# Approximate values from a learned model

[ML-r2SCAN+rVV10 with HSE06 band edges] MgGa2O4(001) (spinel type) covered by Nb(110): electron injection barrier = 0.8 eV
[ML-r2SCAN with HSE06 band edges] ErH2/H-terminated diamond(111) metal-semiconductor junction (remark: this method failed a lab check; 4f levels left out): electron injection barrier = 4.3 eV